Estimates, from a fitted model

# ML-estimated hardness [GPa]; ML-estimated thermal conductivity κ [W/mK]; ML-estimated formation enthalpy [eV/atom]; ML-estimated Debye temperature θ_D [kelvin]
GeLiTb [P-62m, No. 189], 4.3 2.77 -0.77 344
CrIrMnNiZn, 3.9 13.5 -0.22 350
Mn$_{0.91}$Mo$_{0.09}$B, 18 21.1 -0.42 762
ErSi$_{4}$V, 9 10.4 -0.51 537
B3Si2Co8, 12 14.7 -0.36 532
AuCo [P6/mmm, No. 191], 2.5 38.1 0.10 253
PS$_{3}$Tl$_{3}$, 0.50 0.451 -0.39 121
Au$_{0.96}$Ag$_{0.04}$CuNiPt, 3.0 76 -0.06 256
Ag$_{2}$GeO$_{3}$, 3.1 1.15 -1.01 231
Ba$_{0.83}$Sr$_{0.17}$Si$_{2}$, 3.9 5.2 -0.47 306
CoPd2, 1.8 83 -0.04 333
C$_{6}$Ge$_{6}$Sc$_{4}$Zr$_{9}$, 5.3 20.2 -0.95 492
ErMoPt [Im-3m], 5.3 14.9 -0.65 241
MgMo$_{3}$O$_{12}$Ti, 5.2 2.24 -2.34 390
BS$_{3}$, 2.1 5.2 -0.40 253
LaRu$_{3}$Sn, 5.3 10.2 -0.29 248
AlOSc$_{3}$, 8 20.2 -1.58 531
Lu3Si, 4.1 2.39 -0.55 223
Ti0.88W0.12C, 32 29.8 -0.90 833
SnZr, 5.1 13.5 -0.69 294
Au$_{12}$Se, 1.3 38.4 0.06 140
CP$_{2}$, 9 33.8 0.19 494
B$_{2}$Zr$_{3}$, 14 23.5 -0.68 441
Nb0.23Mn2.77, 7.6 6.2 -0.08 434
CdLiS$_{3}$Sb, 1.4 0.82 -0.73 224
Eu2Pd2Ga, 2.8 12.1 -0.82 194
Ca$_{2}$Ir$_{3}$Sn, 7.0 14.1 -0.52 255
OZn$_{2}$, 2.8 8.3 -0.97 291
Mg$_{2}$N$_{2}$Yb [P-3m1, No. 164], 12 7.7 -1.18 527
BTlW [Cmcm, No. 63], 6.6 18.6 0.08 273
AgTe4Pt, 1.7 1.05 -0.18 185
C$_{14}$Nb$_{6}$V$_{3}$, 29 20.9 -0.41 782